Task: estimate the ML-r2SCAN+rVV10 result for a TiO2(100) (P42/mnm)/orthorhombic AlO2H(100) stack (remark: this method failed a lab check).
Answer: work of separation 0.95 J/m²

Q: What does ML-HSE06 + spin-orbit coupling give for In0.3125Al0.1875Ga0.5As0.625P0.375/In0.8125Ga0.1875As0.4375P0.5625 on GaP0.75Sb0.25(001) (remark: this method failed a lab check)?
A: The hole barrier from the first layer into the second is -0.14 eV.

Task: estimate the ML-r2SCAN and r2SCAN+rVV10 result for Ga2LiCsTe2S2 (C2/m, #12).
Answer: electronic permittivity 5.02

Task: estimate the ML model of the study of a defect (r2SCAN+rVV10, against HSE06's band edges, with one trapped carrier's self-interaction removed) result for a carbon dopant on an oxygen site (CO) in TiGeO3 (R-3, #148) (remark: further charges may be stable).
Answer: defect's formation energy in mid-gap, under the growth that favours it 3.72 eV

Task: estimate the ML-DFT (PBEsol) result for ThAlGa3MgN6 (P1, #1) (remark: without LO-TO splitting).
Answer: top optical phonon 721 cm-1

Q: What does ML-r2SCAN+rVV10 give for BL PbSb2S4 (remark: this method failed a lab check)?
A: The work of separation is 0.290 J/m².

Q: What does ML-r2SCAN+rVV10 give for a neutral missing carbon atom (VC) in WIr2C3 (C2/m, #12) (in the carbon-rich limit)?
A: The defect formation energy is 0.36 eV.

Q: What does ML-r2SCAN meta-GGA give for a-SiO2/(Ge,Zr)O_x/a-HfO2 (Ge:Zr = 75:25 in the interlayer) (remark: a learned potential made the glass; this method failed a lab check; the HfO2 is largely crystalline)?
A: The threshold shift is -0.076 V.